Estimates, from a fitted model

For each compound: ML-estimated bandgap [electronvolts]; ML-estimated high-frequency dielectric constant; ML-estimated Debye temperature [kelvin]; ML-estimated mean atomic volume [Å³]
H$_4$CoSC$_3$N$_3$Br | 3.07, 3.32, 235, 13.7
LiZn$_2$GaS$_4$ | 3.72, 4.80, 352, 19.8
Eu$_2$TaFeO$_6$ (Pnma) | 1.55, 5.3, 390, 12.6
Al0.4Au8C7.6O5 | 1.95, 6.3, 163, 16.9
SnSe$_{1.99}$S$_{0.01}$ | 1.20, 9.2, 179, 26
Cd0.9Zn0.1Se | 1.78, 6.2, 189, 27
Tb3HoS6 | 2.19, 6.9, 287, 22
Zn$_{0.7}$Co$_{0.3}$AsS (Pca2$_1$) | 1.30, 9.8, 333, 19.3
HAs(SO$_4$)$_2$ | 5.62, 2.74, 288, 12.7
Y(InO2)3 | 3.35, 3.91, 429, 13.3
TlAg$_{0.2}$Rb$_{1.8}$Se$_2$ | 1.38, 4.92, 132, 35
KSiSmSe$_4$ | 2.60, 5.4, 187, 28
CsK$_2$Sb$_{0.95}$As$_{0.05}$ | 1.06, 6.6, 150, 40
TiMo$_2$S$_6$ (P3m1) | 0.83, 17.0, 324, 18.0
Sr$_2$MgSb$_2$ | 1.20, 8.3, 226, 33
H$_9$RhN$_3$I$_3$ | 1.93, 3.86, 186, 15.3